Machine-learning estimates for known or invented materials (not calculations)

## NiCoCrV in Pmmm, #47
ML-r2SCAN meta-GGA results
elastic constant C11: 231 GPa

## Al₂GaK₄Si₃O₁₂Br in Cc, #9
ML-r2SCAN meta-GGA results
elastic constant C11: 101 GPa

## In₄AuMn in P4/mmm, #123
ML-r2SCAN meta-GGA results
elastic constant C11: 102 GPa

## RhZr₂Ge₂ in P4/mbm, #127
ML-r2SCAN meta-GGA results
elastic constant C11: 259 GPa

## Sn₄Ir₃RhCa₂ in P4̄m2, #115
ML-r2SCAN meta-GGA results
elastic constant C11: 142 GPa

## PtZnTm₂O₆ in R3, #146
ML-r2SCAN meta-GGA results
elastic constant C11: 282 GPa

## CdHo₂Fr₃Br₁₁ in R3̄c, #167
ML-r2SCAN+rVV10 results
elastic constant C11: 35 GPa

## SnPtTb in P6̄2m, #189
ML-r2SCAN meta-GGA results
elastic constant C11: 197 GPa